{"compound": "TlOF", "space_group": "Pmn21", "method": "ML-HSE06", "estimated band-gap energy [eV]": 0.84}
{"compound": "AgCo4F7", "space_group": "Imm2", "method": "ML-HSE06", "estimated band-gap energy [eV]": 2.97}
{"compound": "Hf₂CdSrTe₆", "space_group": "P-1", "method": "ML-HSE06", "estimated band-gap energy [eV]": 0.92}
{"compound": "CrBeLa₃S₇", "space_group": "P6₃", "method": "ML-HSE06", "estimated band-gap energy [eV]": 2.17}
{"compound": "Y₄Te₄S", "space_group": "I4/m", "method": "ML-HSE06", "estimated band-gap energy [eV]": 0.00}
{"compound": "CeHgAgO₅", "space_group": "C2/c", "method": "ML-HSE06", "estimated band-gap energy [eV]": 1.56}
{"compound": "Hf6Zr3N", "space_group": "R-3m", "method": "ML-HSE06", "estimated band-gap energy [eV]": 0.00}
{"compound": "Mo₃Mn₂MgO₁₂", "space_group": "P2/c", "method": "ML-HSE06", "estimated band-gap energy [eV]": 2.84}
{"compound": "In₂SnAg₂S₅", "space_group": "C222₁", "method": "ML-DD-RSH-CAM with spin-orbit coupling", "estimated band-gap energy [eV]": 1.74}
{"compound": "PbBi2Te2S2", "space_group": "R-3m", "method": "ML-HSE06", "estimated band-gap energy [eV]": 0.88}
{"compound": "Zn₃TeW₇O₂₁", "space_group": "P-1", "method": "ML-HSE06", "estimated band-gap energy [eV]": 1.35}
{"compound": "O₂Zn₂F₆", "space_group": "P2/c", "method": "ML-HSE06", "estimated band-gap energy [eV]": 1.79}